Neural-network predictions for real and hypothetical materials (not first-principles results).

With ML-r²SCAN+rVV10, we obtain for a neutral V_Se center in Ir2BeSe4 (#227) (in the selenium-rich limit) a defect formation enthalpy ΔH_f of 3.15 eV.
With ML-DFT-r2SCAN, we obtain for a neutral Al vacancy in Os5InAl2B2 (P4/mbm) (Al-rich) a defect formation enthalpy ΔH_f of 3.25 eV.
With ML-HSE06+D3, we obtain for a neutral V_S center in SnCu3BiS4 (#156) (in the sulfur-rich limit) a defect formation enthalpy ΔH_f of 1.64 eV.
With ML-r²SCAN+rVV10, we obtain for a neutral V_Si center in dicalcium silicide (#227) (in the silicon-rich limit) a defect formation enthalpy ΔH_f of 2.64 eV.
Calculations on a neutral V_S center in MnMgS3 (#148) (in the sulfur-rich limit) with ML-DFT-r2SCAN yield a defect formation enthalpy ΔH_f of 1.48 eV.
With ML-DFT-r2SCAN, we obtain for a neutral V_Ru center in Si6FePd3Ru2 (#4) (in the ruthenium-rich limit) a defect formation enthalpy ΔH_f of 2.59 eV.
Calculations on a neutral V_O center in yttrium oxycyanamide (#164) (in the oxygen-rich limit) with ML-DFT-r2SCAN yield a defect formation enthalpy ΔH_f of 6.23 eV.
Calculations on a neutral Co vacancy in Hf3NbCo4 (I4/mmm) (Co-rich) with ML-DFT-PBEsol yield a defect formation enthalpy ΔH_f of 1.67 eV.
With ML-DFT-r2SCAN, we obtain for a neutral V_Si center in Rh4SiC3 (#194) (in the silicon-rich limit) a defect formation enthalpy ΔH_f of 0.82 eV.
With ML-DFT-r2SCAN, we obtain for a neutral N vacancy in AlTaN2 (I41/amd) (N-rich) a defect formation enthalpy ΔH_f of 2.48 eV.
Calculations on a neutral S vacancy in In5As3S3 (Pmm2) (S-rich) with ML-DFT-r2SCAN yield a defect formation enthalpy ΔH_f of 1.69 eV.
Calculations on a neutral V_S center in MoMn7Co8S16 (#81) (in the sulfur-rich limit) with ML-DFT-r2SCAN yield a defect formation enthalpy ΔH_f of 3.87 eV.
Calculations on a neutral V_Sn center in SnGaO2 (#166) (in the tin-rich limit) with ML-DFT-r2SCAN yield a defect formation enthalpy ΔH_f of 0.57 eV.
Calculations on a neutral V_Cu center in MgCu2TeSe4 (#31) (in the copper-rich limit) with ML-DFT-r2SCAN yield a defect formation enthalpy ΔH_f of 0.41 eV.
With ML-r²SCAN+rVV10, we obtain for a neutral V_Se center in SnSe3 (#113) (in the selenium-rich limit) a defect formation enthalpy ΔH_f of 0.70 eV.
Calculations on a neutral V_La center in LaGeSn (#62) (in the lanthanum-rich limit) with ML-DFT-r2SCAN yield a defect formation enthalpy ΔH_f of 3.84 eV.
Calculations on a neutral V_Ge center in GeIrO3 (#162) (in the germanium-rich limit) with ML-DFT-r2SCAN yield a defect formation enthalpy ΔH_f of 2.50 eV.
Calculations on a neutral V_B center in Mg5B2 (#187) (in the boron-rich limit) with ML-DFT-r2SCAN yield a defect formation enthalpy ΔH_f of 1.33 eV.
With ML-DFT-r2SCAN, we obtain for a neutral V_Ni center in CuNi2Si (#11) (in the nickel-rich limit) a defect formation enthalpy ΔH_f of 1.06 eV.
Calculations on a neutral V_Sb center in Ni5Mg5Sb (#156) (in the antimony-rich limit) with ML-DFT-r2SCAN yield a defect formation enthalpy ΔH_f of 2.42 eV.
With ML-DFT-r2SCAN, we obtain for a neutral V_Pd center in CuPd2Sc (#225) (in the palladium-rich limit) a defect formation enthalpy ΔH_f of 1.58 eV.
Calculations on a neutral Au vacancy in YAu3 (R-3m) (Au-rich) with ML-DFT-r2SCAN yield a defect formation enthalpy ΔH_f of 0.72 eV.
Calculations on a neutral V_Zn center in zinc metaborate (#227) (in the zinc-rich limit) with ML-DFT-r2SCAN yield a defect formation enthalpy ΔH_f of 7.13 eV.
Calculations on a neutral V_Zr center in Co2ZrSi2 (#139) (in the zirconium-rich limit) with ML-DFT-r2SCAN yield a defect formation enthalpy ΔH_f of 4.49 eV.
With ML-DFT-r2SCAN, we obtain for a neutral V_H center in TaDyH2 (#62) (in the hydrogen-rich limit) a defect formation enthalpy ΔH_f of 1.57 eV.
With ML-r²SCAN+rVV10, we obtain for a neutral In vacancy in NaLa3In2Se8 (Cmc21) (In-rich) a defect formation enthalpy ΔH_f of 3.50 eV.
Calculations on a neutral Se vacancy in CuHgSe2 (P21/c) (Se-rich) with ML-DFT-r2SCAN yield a defect formation enthalpy ΔH_f of 0.93 eV.
Calculations on a neutral Ba vacancy in Ba3Al2Zn2 (Immm) (Ba-rich) with ML-DFT-r2SCAN yield a defect formation enthalpy ΔH_f of 1.74 eV.
Calculations on a neutral V_Si center in HfMg16Si7O32 (#215) (in the silicon-rich limit) with ML-r²SCAN+rVV10 yield a defect formation enthalpy ΔH_f of 14.04 eV.
Calculations on a neutral V_S center in SnLuS3 (#148) (in the sulfur-rich limit) with ML-HSE06+D3 yield a defect formation enthalpy ΔH_f of 2.28 eV.
Calculations on a neutral V_O center in YbI3O9 (#14) (in the oxygen-rich limit) with ML-DFT-r2SCAN yield a defect formation enthalpy ΔH_f of 0.97 eV.
With ML-DFT-r2SCAN, we obtain for a neutral V_La center in LaSrHf (#31) (in the lanthanum-rich limit) a defect formation enthalpy ΔH_f of 1.50 eV.